Surrogate-model predictions for real and hypothetical materials (not simulated directly).

LaCrOS2 in Pnma was studied in ML-DFT-HSE06, where its ion-clamped dielectric constant equals 7.01.